A fitted model's guesses for real and hypothetical materials (not simulated directly).

Calculations on FeCoAs2 [R-3m] with ML-DFT (r2SCAN) yield a spin polarisation of current of 27 %.

Calculations on tetragonal CoNi₂Pd₉ [P4/mmm, no. 123] with ML-DFT (r2SCAN) yield a spin polarisation of current of 33 %.

With ML-DFT (r2SCAN), we obtain for monoclinic Co₃Mn₂V [Pm, no. 6] a spin polarisation of current of 46 %.

Calculations on tetragonal CuGa₄Ni [P4/mmm, no. 123] with ML-DFT (r2SCAN) yield a spin polarisation of current of 22 %.